# ML estimates for possibly hypothetical materials (not calculations)

Zr12Ti6Zn3Ge2Au (Cmm2) by ML-r²SCAN -> real permittivity ε′ at 633 nm -2.9
Cr4Ni5Ge4 (P31m, no. 157) by ML-r²SCAN -> real permittivity ε′ at 633 nm 3.5
Mn5Pd11 (R3m, no. 160) by ML-r²SCAN -> real permittivity ε′ at 633 nm -3.3
Hf3Zr7Zn3Os4 (Pm, no. 6) by ML-r²SCAN -> real permittivity ε′ at 633 nm 4.1
Zr2Fe3Ca (P63/mmc, no. 194) by ML-r²SCAN -> real permittivity ε′ at 633 nm -0.8
Nb10B6C (P-31m, no. 162) by ML-r²SCAN -> real permittivity ε′ at 633 nm 5.3
Mn2Al2FeGe (P3m1, no. 156) by ML-r²SCAN -> real permittivity ε′ at 633 nm 2.3
La2PtCu3Zn4 (P-4m2, no. 115) by ML-r²SCAN -> real permittivity ε′ at 633 nm -10.6